{"formula": "Pt7Sn", "sg": "I-42m", "xc": "ML-r2SCAN", "cohesive energy [eV/atom]": 5.55}
{"formula": "Rb12Bi3In11O26", "sg": "R3", "xc": "ML-r2SCAN", "cohesive energy [eV/atom]": 3.91}
{"formula": "orthorhombic Ba3Pt2Sb3 (barium platinum antimonide)", "sg": "Cmcm", "xc": "ML-r2SCAN+rVV10", "cohesive energy [eV/atom]": 4.51}
{"formula": "cubic intermetallic Mn2RePt", "sg": "F-43m", "xc": "ML-r2SCAN", "cohesive energy [eV/atom]": 5.05}
{"formula": "trigonal NdGaMoO6 (neodymium gallium molybdenum oxide)", "sg": "P-31c", "xc": "ML-r2SCAN", "cohesive energy [eV/atom]": 5.89}
{"formula": "cubic Ni2Nb2O7 (nickel niobium oxide)", "sg": "Fd-3m", "xc": "ML-r2SCAN", "cohesive energy [eV/atom]": 5.95}
{"formula": "tetragonal In2SbTeZr2", "sg": "P4mm", "xc": "ML-r2SCAN+rVV10", "cohesive energy [eV/atom]": 4.35}
{"formula": "tetragonal Sr2Cu6Sb5 (strontium copper antimonide)", "sg": "I4/mmm", "xc": "ML-r2SCAN", "cohesive energy [eV/atom]": 3.38}
{"formula": "Mg2In3S6F", "sg": "C2/m", "xc": "ML-r2SCAN", "cohesive energy [eV/atom]": 3.76}
{"formula": "cubic AlZr5C8 (aluminum zirconium carbide)", "sg": "F-43m", "xc": "ML-r2SCAN", "cohesive energy [eV/atom]": 7.06}
{"formula": "orthorhombic Bi3Cl2NaO4", "sg": "Cmcm", "xc": "ML-r2SCAN", "cohesive energy [eV/atom]": 3.66}
{"formula": "orthorhombic ClFSn", "sg": "P2_12_12_1", "xc": "ML-r2SCAN", "cohesive energy [eV/atom]": 3.55}